Q: What does ML-r²SCAN give for Sr2NiWO6 in P21/c?
A: The cohesive energy (E$_{coh}$) is 5.97 eV atom⁻¹.

Task: estimate the ML-r²SCAN result for Zr$_2$Ag$_3$Al$_2$ in Cmmm.
Answer: optical dielectric constant (real part, 633 nm) -3.9

Q: What does ML-r²SCAN give for Ta2AlGe in Cc?
A: The absorptive part ε$_2$ of the complex permittivity for 633 nm light is 21.2.

Q: What does ML-r²SCAN give for HfTiN in C2/m?
A: The Young's modulus E is 230 GPa.

Task: estimate the ML-r²SCAN result for HfNi4Cu in Cmmm.
Answer: spectral position of the reflectivity minimum 450 nm

Q: What does ML-r²SCAN+U give for NiPdO$_3$ in R-3?
A: The vibrational free energy at 100 K is 71.1 meV atom⁻¹.

Q: What does ML-r²SCAN give for Rh5Al4Cu in P4/mmm?
A: The vibrational free energy at 200 K is 27.1 meV atom⁻¹.

Q: What does ML-r²SCAN+U give for Ca$_2$YNi$_2$GaO$_7$ in Ima2?
A: The elastic modulus c$_{12}$ is 88 GPa.

Q: What does ML-GW (G₀W₀@r²SCAN) give for Pb$_5$Ir$_2$Ti$_3$O$_{15}$ in Pmm2?
A: The estimated E$_{gap}$ with SO coupling is 1.23 eV.

Q: What does ML-r²SCAN give for Ti$_2$RhP$_2$ in P6$_3$/mmc?
A: The E$_{form}$ (SOC) is -1.10 eV atom⁻¹.

Q: What does ML-HSE give for interstitial Te in Zn$_3$BeTe$_4$ in I-42m (remark: further charges may be stable)?
A: The trap depth E$_c$ − E$_t$ (+1/0) is 2.44 eV.

Q: What does ML-r²SCAN give for Li$_6$Ca$_2$Ag$_3$SbS$_{12}$ in P-1?
A: The estimated direct band gap with SOC is 1.11 eV.

Task: estimate the ML-r²SCAN result for Ca$_2$ZnAl$_3$ in P6$_3$/mmc.
Answer: longitudinal sound velocity 6.25 km/s

Task: estimate the ML-r²SCAN + SOC result for CsNaAgCl$_3$ in P2$_1$/m.
Answer: spin-splitting coefficient α$_{VB}$ 0.0000 eV Å

Q: What does ML-r²SCAN give for HfTi$_3$C$_2$ in P-3m1?
A: The mean atomic volume is 14.3 Å3/atom.

Q: What does ML-r²SCAN shifted to the HSE06 gap give for Na$_2$GaAlSn$_4$ in P2$_1$?
A: The long-wavelength index of refraction is 4.38.